Machine-learning estimates, not calculations

crystal; symmetry; system; method; result
α-Al2O3; R-3c; defect pair of the hydrogen interstitial and a rhenium-for-aluminum substitution; ML-estimated hybrid DFT (HSE06); E_bind (positive if bound) for Re_Al⁰ + H_i⁻¹ → (Re_Al-H_i)⁻¹ 1.55 eV
cuprite (Cu2O); -; defect pair of a chlorine-for-oxygen substitution and a carbon-for-oxygen substitution; surrogate hybrid DFT (HSE06); E_bind (positive if bound) for neutral defects 1.16 eV
o-HfO2; Pca21; defect pair of the copper interstitial and a lithium-for-hafnium substitution; surrogate hybrid DFT (HSE06); E_bind (positive if bound) for Li_Hf⁻² + Cu_i⁺² → (Li_Hf-Cu_i)⁰ 2.56 eV
wurtzite AlN; -; defect pair of the oxygen interstitial and the cobalt interstitial; ML-estimated hybrid DFT (HSE06); E_bind (positive if bound) for neutral defects 3.01 eV
cubic BAs; -; defect pair of an oxygen-for-arsenic substitution and a magnesium-for-boron substitution; estimated hybrid DFT (HSE06); E_bind (positive if bound) for Mg_B⁻¹ + O_As⁺¹ → (Mg_B-O_As)⁰ 2.4 eV
m-ZrO2; -; defect pair of an indium-for-zirconium substitution and a chlorine-for-oxygen substitution; surrogate hybrid DFT (HSE06); E_bind (positive if bound) for Cl_O⁺³ + In_Zr⁺¹ → (Cl_O-In_Zr)⁺⁴ 1.16 eV
rock-salt MgO; -; defect pair of a zirconium-for-magnesium substitution and a scandium-for-magnesium substitution; surrogate hybrid DFT (HSE06); E_bind (positive if bound) for Sc_Mg⁰ + Zr_Mg⁰ + e⁻ → (Sc_Mg-Zr_Mg)⁻¹ 0.71 eV
wurtzite ZnO; P63mc; As on Zn's site next to interstitial H; ML-predicted hybrid DFT (HSE06); E_bind (positive if bound) for As_Zn⁺³ + H_i⁺¹ → (As_Zn-H_i)⁺⁴ -1.34 eV
zinc-blende GaSb; F-43m; Sc on Ga's site next to interstitial H; ML-hybrid DFT (HSE06); E_bind (positive if bound) for n-type limit, E_F = E_c 0.27 eV
3C-SiC; F-43m; Co on C's site next to P on Si's site; estimated hybrid DFT (HSE06); E_bind (positive if bound) for Co_C⁰ + P_Si⁺¹ → (Co_C-P_Si)⁺¹ 0.82 eV
rutile (TiO2); -; defect pair of the chromium interstitial and a boron-for-titanium substitution; ML-estimated hybrid DFT (HSE06); E_bind (positive if bound) for B_Ti⁻¹ + Cr_i⁰ → (B_Ti-Cr_i)⁻¹ 0.75 eV
β-Ga2O3; -; defect pair of a molybdenum-for-gallium substitution and an iron-for-gallium substitution; surrogate hybrid DFT (HSE06); E_bind (positive if bound) for E_F = E_v + E_g/2 0.06 eV